Estimates from a network trained on simulations for real and hypothetical materials (not calculations).

We ran ML-r2SCAN+rVV10 on amorphous Si61K20B11Na8 oxide (remark: a learned potential made the glass) and found that its density (d) is 2.19 g/cm3. When glassy Sb43S39Te18 is calculated with ML-r2SCAN with HSE06's shift (remark: a learned potential made the glass; this method failed a lab check), the estimated optical band gap Eg from the Tauc plot is 1.09 eV. We ran ML-r2SCAN with HSE06's shift on glassy GeO2–ZrO2–Al2O3 (47.3 mol% GeO2, 45.2 mol% ZrO2, 7.5 mol% Al2O3) (remark: a learned potential made the glass; this method failed a lab check) and found that its estimated optical band gap Eg from the Tauc plot is 5.18 eV. We ran ML-r²SCAN on glassy SiO2-TiO2 (molar ratio 74:26) (remark: a learned potential made the glass) and found that its static dielectric constant ε0 is 5.65. We ran ML-r2SCAN+rVV10 on K2InAs2S7 (space group C2) and found that its CBM effective mass is 1.31 m_0. When SrCaS2 (space group I41/amd, no. 141) is calculated with ML-r²SCAN, the hole effective mass mp* is 0.94 m_0. When Ba2ScBiO6 (space group I-42m, no. 121) is calculated with ML-r2SCAN and PBEsol+U, the ε(0) is 26.9. We ran ML-r2SCANh on AgCoS2 (space group P63/mmc) and found that its ε∞ is 10.4. When PbZrO3/SrHf0.25Sn0.75O3 on PrScO3(001) is calculated with an ML model of a dielectric-dependent hybrid+SOC (remark: this method failed a lab check), the conduction band offset of SrHf0.25Sn0.75O3 with respect to PbZrO3 is 0.51 eV. We ran an ML model of the study of adsorption in HSE06+D4 (starting from r2SCAN's structures) on the (10-10) surface plane of Sr3Sc3In2B12Rh18Au8 (space group P3m1, no. 156) and found that its HSE06-D4 Ead of H is -0.86 eV. When HfH2 on SiGe(110) is calculated with ML-r²SCAN, the γ_int is 1.03 J m-2. We ran ML-r²SCAN on La18CuPt2N12 (space group Imm2, no. 44) and found that its modulus of rigidity (G) is 35.5 GPa.